Estimated by a model fitted to DFT

{"formula": "Ni(111) on top of C40-structured NbSi2(0001)", "xc": "estimated r²SCAN+rVV10", "remark": "this method has passed no lab check, and failed one on pairs that react", "ideal work of separation [J m-2]": 4.53}
{"formula": "I4/mmm TiAl3(112) on I4/mmm KAgO(101)", "xc": "estimated r²SCAN+rVV10", "remark": "this method failed a lab check: work of separation", "ideal work of separation [J m-2]": 1.58}
{"formula": "film of CrO2(101) on MgTiO3(0001)", "xc": "estimated r²SCAN+rVV10", "remark": "this method failed a lab check: work of separation", "ideal work of separation [J m-2]": 1.16}
{"formula": "film of HfSiS(001) on Ti3AlN(110)", "xc": "estimated r²SCAN+rVV10", "ideal work of separation [J m-2]": 2.3}